amorphous Ta45K24P20Na11 oxide
functional: ML-r²SCAN with HSE06's shift
remark: a learned potential made the glass; this method failed a lab check
estimated Tauc band gap: 4.9 eV

amorphous 64.4Nb$_{2}$O$_{5}$·30.5SiO$_{2}$·5.1Bi$_{2}$O$_{3}$
functional: ML-r²SCAN with HSE06's shift
remark: a learned potential made the glass; this method failed a lab check
estimated Tauc band gap: 4.2 eV

a-Ga$_{38}$Te$_{26}$S$_{36}$
functional: ML-r²SCAN with HSE06's shift
remark: a learned potential made the glass; this method failed a lab check
estimated Tauc band gap: 1.3 eV

amorphous Co oxide
functional: ML-r²SCAN with HSE06's shift
remark: a learned potential made the glass; this method failed a lab check
estimated Tauc band gap: 3.6 eV

amorphous In32S36Se32
functional: ML-r²SCAN with HSE06's shift
remark: a learned potential made the glass; this method failed a lab check
estimated Tauc band gap: 1.6 eV

amorphous 35.1P$_{2}$O$_{5}$·64.9HfO$_{2}$
functional: ML-r²SCAN with HSE06's shift
remark: a learned potential made the glass; this method failed a lab check
estimated Tauc band gap: 6.3 eV

amorphous 59SnO$_{2}$·20.5In$_{2}$O$_{3}$·20.5ZnO
functional: ML-r²SCAN with HSE06's shift
remark: a learned potential made the glass; this method failed a lab check
estimated Tauc band gap: 2.1 eV

amorphous 47Bi$_{2}$O$_{3}$·19.7Nb$_{2}$O$_{5}$·29.1SrO·4.3Lu$_{2}$O$_{3}$
functional: ML-r²SCAN with HSE06's shift
remark: a learned potential made the glass; this method failed a lab check
estimated Tauc band gap: 3.5 eV

amorphous Ir67Si33 oxynitride with 50% N
functional: ML-r²SCAN with HSE06's shift
remark: a learned potential made the glass; this method failed a lab check
estimated Tauc band gap: 3.0 eV

amorphous Al59Si41 oxynitride with 29% N
functional: ML-r²SCAN with HSE06's shift
remark: a learned potential made the glass; this method failed a lab check
estimated Tauc band gap: 5.3 eV

a-Ge$_{38}$As$_{12}$Sb$_{18}$Se$_{32}$
functional: ML-r²SCAN with HSE06's shift
remark: a learned potential made the glass; this method failed a lab check
estimated Tauc band gap: 0.5 eV

amorphous 66.7ZrO$_{2}$·33.3Nb$_{2}$O$_{5}$
functional: ML-r²SCAN with HSE06's shift
remark: a learned potential made the glass; this method failed a lab check
estimated Tauc band gap: 4.3 eV

amorphous Hf77La18Bi5 oxide
functional: ML-r²SCAN with HSE06's shift
remark: a learned potential made the glass; this method failed a lab check
estimated Tauc band gap: 4.8 eV

amorphous 72.9HfO$_{2}$·15.3Lu$_{2}$O$_{3}$·9.4ZrO$_{2}$·2.4Ta$_{2}$O$_{5}$
functional: ML-r²SCAN with HSE06's shift
remark: a learned potential made the glass; this method failed a lab check
estimated Tauc band gap: 5.3 eV

a-Ge$_{4}$Sb$_{12}$Te$_{15}$S$_{69}$
functional: ML-r²SCAN with HSE06's shift
remark: a learned potential made the glass; this method failed a lab check
estimated Tauc band gap: 1.3 eV

amorphous 31Al$_{2}$O$_{3}$·24Bi$_{2}$O$_{3}$·45SiO$_{2}$
functional: ML-r²SCAN with HSE06's shift
remark: a learned potential made the glass; this method failed a lab check
estimated Tauc band gap: 4.2 eV

a-Ge$_{16}$Si$_{5}$Te$_{50}$S$_{29}$
functional: ML-r²SCAN with HSE06's shift
remark: a learned potential made the glass; this method failed a lab check
estimated Tauc band gap: 0.8 eV

amorphous 67La$_{2}$O$_{3}$·33Al$_{2}$O$_{3}$
functional: ML-r²SCAN with HSE06's shift
remark: a learned potential made the glass; this method failed a lab check
estimated Tauc band gap: 5.3 eV

a-B$_{0.53}$Mg$_{0.47}$O$_{0.728}$N$_{0.358}$
functional: ML-r²SCAN with HSE06's shift
remark: a learned potential made the glass; this method failed a lab check
estimated Tauc band gap: 5.1 eV

amorphous Al52Si39Zr9 oxide
functional: ML-r²SCAN with HSE06's shift
remark: a learned potential made the glass; this method failed a lab check
estimated Tauc band gap: 5.8 eV

a-Si$_{0.89}$Sr$_{0.11}$O$_{1.398}$N$_{0.328}$
functional: ML-r²SCAN with HSE06's shift
remark: a learned potential made the glass; this method failed a lab check
estimated Tauc band gap: 5.7 eV

amorphous 77.3SnO$_{2}$·13.6Al$_{2}$O$_{3}$·9.1WO$_{3}$
functional: ML-r²SCAN with HSE06's shift
remark: a learned potential made the glass; this method failed a lab check
estimated Tauc band gap: 3.1 eV

a-Si$_{29}$Sb$_{17}$Te$_{16}$Se$_{38}$
functional: ML-r²SCAN with HSE06's shift
remark: a learned potential made the glass; this method failed a lab check
estimated Tauc band gap: 1.4 eV

amorphous 41.8Al$_{2}$O$_{3}$·46.8TiO$_{2}$·11.3SiO$_{2}$
functional: ML-r²SCAN with HSE06's shift
remark: a learned potential made the glass; this method failed a lab check
estimated Tauc band gap: 4.3 eV

amorphous 60.7ZrO$_{2}$·19Al$_{2}$O$_{3}$·20.2HfO$_{2}$
functional: ML-r²SCAN with HSE06's shift
remark: a learned potential made the glass; this method failed a lab check
estimated Tauc band gap: 5.3 eV

amorphous Ti64Ba23Si7Bi6 oxide
functional: ML-r²SCAN with HSE06's shift
remark: a learned potential made the glass; this method failed a lab check
estimated Tauc band gap: 4.2 eV

amorphous 32.6B$_{2}$O$_{3}$·58.2SiO$_{2}$·9.2P$_{2}$O$_{5}$
functional: ML-r²SCAN with HSE06's shift
remark: a learned potential made the glass; this method failed a lab check
estimated Tauc band gap: 8.0 eV

amorphous Ta47Co23Si16Zr14 oxide
functional: ML-r²SCAN with HSE06's shift
remark: a learned potential made the glass; this method failed a lab check
estimated Tauc band gap: 4.7 eV

a-Ag$_{7}$Si$_{14}$Sb$_{26}$Se$_{53}$
functional: ML-r²SCAN with HSE06's shift
remark: a learned potential made the glass; this method failed a lab check
estimated Tauc band gap: 1.2 eV

a-Ge$_{1}$Si$_{14}$Te$_{30}$Se$_{55}$
functional: ML-r²SCAN with HSE06's shift
remark: a learned potential made the glass; this method failed a lab check
estimated Tauc band gap: 1.1 eV

amorphous 53Ta$_{2}$O$_{5}$·17.9La$_{2}$O$_{3}$·29.1PbO
functional: ML-r²SCAN with HSE06's shift
remark: a learned potential made the glass; this method failed a lab check
estimated Tauc band gap: 4.4 eV

amorphous 41.9Ta$_{2}$O$_{5}$·52.9SiO$_{2}$·5.1Al$_{2}$O$_{3}$
functional: ML-r²SCAN with HSE06's shift
remark: a learned potential made the glass; this method failed a lab check
estimated Tauc band gap: 5.0 eV